Estimates for ideal, clean interfaces

formula  functional  remark  result
TbZn(110) on top of Cu(111)  estimated r2SCAN+rVV10  -  separation work 2.78 J/m^2
Cu$_2$ZnGeSe$_4$(001) on top of NaHoS$_2$(10$\bar{1}$4)  estimated r2SCAN+rVV10  -  separation work 0.72 J/m^2
HfGeO$_4$(112) on top of CaSO$_4$(100)  estimated r2SCAN+rVV10  -  separation work 1.29 J/m^2
Nb$_3$Te(110) on top of polar orthorhombic ZrO$_2$(100)  estimated r2SCAN+rVV10  this method failed a lab check: work of separation  separation work 2.32 J/m^2
Ag$_2$SeO$_4$(011) on top of ZnGa$_2$O$_4$(110)  estimated r2SCAN+rVV10  -  separation work 1.08 J/m^2
PtSn(10$\bar{1}$0) on top of ZnGeAs$_2$(110)  estimated r2SCAN+rVV10  this method failed a lab check: work of separation  separation work 1.51 J/m^2
Fd-3m YNi2(110) on Cmcm YGe(001)  estimated r2SCAN+rVV10  -  separation work 2.77 J/m^2
Fe(110) on top of Tb$_2$O$_2$Te(103)  estimated r2SCAN+rVV10  this method failed a lab check: work of separation  separation work 1.77 J/m^2
P63/mmc RhTe(10-10) on Pm-3n W(110)  estimated r2SCAN+rVV10  -  separation work 3.34 J/m^2
Cu$_2$GeTe$_3$(010) on top of KCl(100)  estimated r2SCAN+rVV10  this method failed a lab check: work of separation  separation work 0.2 J/m^2
Pnma TiB(210) on I4/mmm Rb2CaH4(001)  estimated r2SCAN+rVV10  this method failed a lab check: work of separation  separation work 0.9 J/m^2
Mo$_3$B$_2$(110) on top of CaMg$_2$As$_2$(10$\bar{1}$1)  estimated r2SCAN+rVV10  this method failed a lab check: work of separation  separation work 1.75 J/m^2
Cu$_3$Sn(100) on top of Cu(111)  estimated r2SCAN+rVV10  -  separation work 2.72 J/m^2
Si(111) on top of CsS(010)  estimated r2SCAN+rVV10  -  separation work 0.81 J/m^2
Al(110) on top of Pd$_3$Sn(100)  estimated r2SCAN+rVV10  -  separation work 3.83 J/m^2
Sc(0001)/wurtzite-type BeO(11$\bar{2}$0)  estimated r2SCAN+rVV10  this method failed a lab check: a work of adhesion's change between two substrates  ideal work of separation (W$_{sep}$) 1.27 J/m^2